crystal, space group, case, functional, remark, transition level above valence band (+1/0) [eV]
TaRuSb, F-43m, hydrogen in an interstitial position, ML-r²SCAN with HSE06 band edges, further charges may be stable, 1.3
FeBi₂S₄I, P4/mmm, iodine on the sulfur site, ML-r²SCAN with HSE06 band edges, further charges may be stable, 1.3
CaCN2, R-3m, La on Ca's site, ML-r²SCAN with HSE06 band edges, further charges may be stable, 4.0
CdSe, P63mc, Pm on Cd's site, ML-HSE06, further charges may be stable; 4f levels left out, 1.6